formula & space group & theory & electron Frohlich coupling \\
\hline
CsDyS2 & R-3m & ML-DFT-r2SCAN & 1.9 \\